Estimated by a model fitted to DFT

## hexagonal CdSe(0001)A/rhombohedral Al2O3(0001) interface
surrogate r2SCAN+rVV10 results
W_sep: 0.6 J/m2

## CsCl-type TbMg(110)/orthorhombic Nb2C(100) interface
surrogate r2SCAN+rVV10 results
W_sep: 2.9 J/m2

## face-centered cubic Ac(100)/hexagonal AuSn(10-10) interface
surrogate r2SCAN+rVV10 results
W_sep: 2.2 J/m2

## trigonal Co2AlSi2(0001)/tetragonal Bi2O2Se(101) interface
surrogate r2SCAN+rVV10 results
remark: this method failed a lab check: work of separation
W_sep: 1.1 J/m2

## hexagonal C(0001)/tetragonal WB(001) interface
surrogate r2SCAN+rVV10 results
W_sep: 0.4 J/m2

## ε-Ni3N(0001)/tetragonal SmSF(001) interface
surrogate r2SCAN+rVV10 results
remark: this method failed a lab check: work of separation
W_sep: 2 J/m2

## cubic LaPt2(111)/cubic V3Si(110) interface
surrogate r2SCAN+rVV10 results
W_sep: 3.7 J/m2

## Pnma IrGe(001) on P63/mmc TaS2(0001)
surrogate r2SCAN+rVV10 results
W_sep: 1.1 J/m2

## β-TeO3(0001)/orthorhombic PbO(100) interface
surrogate r2SCAN+rVV10 results
W_sep: 1.2 J/m2

## body-centered cubic Na(110)/NaCl-type ErAs(100) interface
surrogate r2SCAN+rVV10 results
W_sep: 0.7 J/m2

## cubic CoGa(110)/tetragonal SnO2(110) interface
surrogate r2SCAN+rVV10 results
remark: this method failed a lab check: work of separation
W_sep: 1.3 J/m2

## hexagonal WSe2(0001)/rhombohedral Ag3AsSe3(11-20) interface
surrogate r2SCAN+rVV10 results
W_sep: 0.3 J/m2

## face-centered cubic Ac(111)/cubic PtSn2(111) interface
surrogate r2SCAN+rVV10 results
W_sep: 1.9 J/m2

## ζ-Fe2N-structured Mo2C(110) covered by Pt3Sn(111)
surrogate r2SCAN+rVV10 results
remark: this method has passed no lab check, and failed one on pairs that react
W_sep: 3.8 J/m2

## L12 Ni3Si(100)/monoclinic ScTaO4(010) interface
surrogate r2SCAN+rVV10 results
remark: this method failed a lab check: work of separation
W_sep: 1.6 J/m2

## cubic LaSb(100)/hexagonal NbB2(0001) interface
surrogate r2SCAN+rVV10 results
W_sep: 2.5 J/m2

## cubic V3Sb(100)/cubic NiAl(111) interface
surrogate r2SCAN+rVV10 results
W_sep: 3.9 J/m2

## I4/mcm Nb5Si3(110) on P-6m2 WC(11-20)
surrogate r2SCAN+rVV10 results
W_sep: 4.4 J/m2

## trigonal Ni2In3(10-10)/tetragonal TiAl(101) interface
surrogate r2SCAN+rVV10 results
W_sep: 2.8 J/m2

## Fm-3m DyH2(111) on P63/mmc WS2(0001)
surrogate r2SCAN+rVV10 results
remark: this method failed a lab check: work of separation
W_sep: 0.8 J/m2

## I4/mmm ZrH2(112) on Fm-3m LuS(100)
surrogate r2SCAN+rVV10 results
W_sep: 1.3 J/m2

## orthorhombic PtSi(100)/trigonal Ti2O(10-10) interface
surrogate r2SCAN+rVV10 results
W_sep: 4.4 J/m2

## orthorhombic Mo2C(101)/tetragonal Co2B(110) interface
surrogate r2SCAN+rVV10 results
W_sep: 4.8 J/m2

## Pm-3m ScRh3(100) on P21/c Ca3WO6(10-1)
surrogate r2SCAN+rVV10 results
remark: this method failed a lab check: work of separation
W_sep: 1.8 J/m2